Estimates, from a fitted model

In K2Sr2SbF11 the ML-estimated shear modulus is 17.9 GPa at room temperature.

The room-temperature ML-estimated shear modulus of hexagonal AlCoMo2 [P63/mmc, no. 194] comes to 90 GPa.

Product: MnPtNi
ML-estimated shear modulus G: 75 GPa